GdNi2MgZn2 [Cmmm, No. 65] was studied in ML-PBEsol, where its K_0 equals 97 GPa.

Within ML-r²SCAN, V2Ni3Al [C2/m, No. 12] is found to have a K_0 of 190 GPa.

YCoGe2 [Cmcm, No. 63] was studied in ML-r²SCAN, where its K_0 equals 114 GPa.

Within ML-r²SCAN, Tl2TeAs4O13 [Cm, No. 8] is found to have a K_0 of 48.8 GPa.

Within ML-r2SCAN+rVV10, Ta4V2NiTe6Se8 [P-3m1, No. 164] is found to have a K_0 of 36.2 GPa.

Li8Ca16Ta7NbO48 [P3, No. 143] was studied in ML-r²SCAN, where its K_0 equals 100 GPa.

InGa3NiSn2Ge2 [Imma, No. 74] was studied in ML-r²SCAN, where its K_0 equals 67 GPa.

Within ML-r²SCAN, BeScGaTiO6 [Pna21, No. 33] is found to have a K_0 of 192 GPa.

Within ML-r²SCAN, Sc16PdSn47 [I4/mmm, No. 139] is found to have a K_0 of 67 GPa.

Within ML-r²SCAN, TiBiSbO6 [P-1] is found to have a K_0 of 132 GPa.

GaSi4GeN7 [P63/mmc, No. 194] was studied in ML-r²SCAN, where its K_0 equals 141 GPa.

Within ML-r²SCAN, Ba3Co4In4 [Immm] is found to have a K_0 of 43.9 GPa.